At the ML-r²SCAN+rVV10 with HSE06 band edges level, P4/mmm Ba2Nb5O9(001)/I41/amd ThSiO4(100) (remark: this method failed a lab check) shows a Schottky barrier height for electrons of 1.89 eV.
At the ML-r²SCAN+rVV10 level, a Sn(100)/Ni2Si(101) stack (remark: this method failed a lab check) shows a W_sep of 2.17 J/m2.
According to ML-r2SCAN, the Na_Nb + Nb_Na antisite pair in NaNb3O8 [P21/c] (charge: 0) has an antisite pair formation energy (nearby sites) of 2.41 eV.
At the ML-r²SCAN+rVV10 level, In2CaSe4 [Fd-3m] (calculated at 300 K) shows a lattice thermal conductivity κ_pure of isotopically pure material of 1.62 W/m·K.
At the ML-r2SCAN level, the (131) facet of LaNi4Pt [Cmmm] shows a γ_surf of 1.79 J/m2.
At the ML-r²SCAN+rVV10 level, ordered BeTe0.2S0.8 [R3m] shows an average electron effective mass of 0.46 mₑ.
At the ML-r2SCAN level, the neutral nitrogen vacancy in Cs3W2N5 [I41] (N-rich limit) shows a ΔEf of 2.51 eV.
According to ML-PBEsol, Cs2SiS3 [C2/m] has a K0 of 15.1 GPa.
According to ML-HSE06, lithium on the magnesium site in CuMg2InS4 [I-42m] (remark: further charges may be stable) has a trap level Et − Ev (+1/0) of 0.12 eV.
According to ML-r2SCAN, the (100) surface of Th2Sc2CoSiN [C2/m] has a ΔE_ads(OOH) at the r²SCAN level of 1.38 eV.
According to ML-r2SCAN, a largely disordered Tc3Zr gate electrode on Al2O3, with 4.5 O/nm² at the interface (remark: a learned potential made the glass; this method failed a lab check) has a gate electrode EWF of 4.37 eV.
At the ML-r2SCAN level, amorphous Pb37Se35Nb16Zn12 oxide (remark: a learned potential made the glass) shows a static dielectric constant of 16.9.
According to ML-r2SCAN, amorphous Sn0.55In0.38Zn0.07O1.74 (remark: a learned potential made the glass) has a static dielectric constant of 15.3.
According to ML-r2SCAN, amorphous La2O3-Al2O3-SiO2 (23 mol% SiO2 and 15.9 mol% Al2O3, balance La2O3) (remark: a learned potential made the glass) has an energy of formation per atom of -3.47 eV per atom.
According to ML-r²SCAN+rVV10, amorphous Te67Ge23Sb10 (remark: a learned potential made the glass) has a ΔE_form of 0.06 eV per atom.
At the ML-r2SCAN level, amorphous Au60Hf24Si16 oxide (remark: a learned potential made the glass) shows a static dielectric constant of 13.5.